Calculated results with some random noise added

approximate HSE06 run on 4H-silicon carbide (P63mc), vanadium-on-Si substitution paired with a Sc-on-Si substitution finished: complex binding energy (energy released on pairing) for (Sc_Si–vanadium_Si)⁻¹ formed from Sc_Si⁻¹ + vanadium_Si⁰ = 0.28 eV
approximate HSE06 run on hexagonal GaN, P atom occupying a N site next to a N interstitial finished: location of ε(+1/0) above the valence band edge = 1.79 eV
approximate HSE06 run on sinoite (Si2N2O), B on Si's site next to a vacancy of O finished: complex binding energy with E_F at the conduction band's bottom = -1.31 eV
approximate HSE06 run on alpha-Al2O3 (R-3c), Hf substituting for Al next to Zn at an Al site finished: binding energy (positive if they attract) (Hf_Al(+1) + Zn_Al(0) → Hf_Al–Zn_Al(+1)) = -0.13 eV
approximate HSE06 run on monoclinic HfO2, first-neighbour pair formed by one Nb atom in place of a host Hf atom and Ba substituting for Hf finished: -2/-3 level, VBM-referenced = 5.12 eV
approximate HSE06 run on C (Fd-3m), phosphorus on the carbon site beside an oxygen atom occupying a carbon site finished: transition level for +1/0 relative to the VBM = 2.26 eV
approximate HSE06 run on rhombohedral LaAlO3, Hf substituting for Al paired with the V_O defect at nearest-neighbour distance finished: charge-conserving binding energy for Hf_Al(+1) + v_O(0) + e⁻ → Hf_Al–v_O(0) = 0.42 eV
approximate r2SCAN run on Si (Fd-3m), O_Si-V_Si pair with charge -1, diamond-cubic, unpaired electrons: 1 (remark: The program warned of excitonic_instability at the lowest form or on the highest hop, so an electronic state may not be the lowest; In HSE06 the form with 3 unpaired electrons is 0.09 eV lower, and its own barrier is 2.28 eV) finished: hopping barrier for long-range diffusion (in all three dimensions) = 1.99 eV
approximate r2SCAN run on ZnO, -1 state of Zn-site Sc with an adjacent Zn vacancy, wurtzite finished: migration barrier (within the (0 0 1) plane) = 1.46 eV
approximate HSE06 run on cubic Sc2O3, nearest-neighbor pair of substitutional magnesium on the scandium sublattice and a Mg_Sc substitution finished: charge transition level (0/-2) below the conduction band minimum = 4.44 eV
approximate r2SCAN run on zinc-blende AlAs, S interstitial [0] finished: migration barrier (in all three dimensions) = 0.87 eV
approximate HSE06 run on β-Si3N4 (P63/m), O_N substitutional defect as a nearest neighbour of substitutional O on the N site (remark: some electrons of O_N–O_N(-3) may be the host's own; the host may rearrange around O_N(-1)) finished: complex binding energy for total charge -3 = 1.01 eV
approximate HSE06 run on beta-Ga2O3 (C2/m), nearest-neighbour pair of a single In atom replacing Ga and the H interstitial finished: neutral-state association energy = 0.5 eV
approximate HSE06 run on molybdenite (MoS2) (P63/mmc), complex of a C atom occupying a S site and Re in place of one Mo atom (remark: the donor level of Re_Mo is probably too deep) finished: charge-neutral pair binding energy = 0.71 eV
approximate r2SCAN run on TiC (Fm-3m), H migration by the interstitial mechanism, rock-salt finished: activation energy for migration (in all three dimensions) = 0.28 eV
approximate HSE06 run on zinc-blende GaP, Mg_Ga substitutional defect in the first coordination shell of Zn at a site normally held by Ga finished: binding energy of the complex formed via Mg_Ga(-1) + Zn_Ga(-1) + h⁺ → Mg_Ga–Zn_Ga(-1) = -0.24 eV